According to ML-HSE06, on the structure from r2SCAN+U, TlMnF4 (thallium manganese fluoride) in C2/c has an electronic contribution to the dielectric constant of 3.0.
At the ML-HSE06, on the structure from r2SCAN+U level, Hf3Ni2SeO9 in I4/mcm shows an electronic contribution to the dielectric constant of 5.0.
At the ML-HSE06 level, ScIn2GaS6 (scandium indium gallium sulfide) in P2_1/m shows an electronic contribution to the dielectric constant of 5.9.
According to ML-r2SCAN+U+rVV10 and HSE06, CoBi2O3Br2 in P-1 has an electronic contribution to the dielectric constant of 5.0.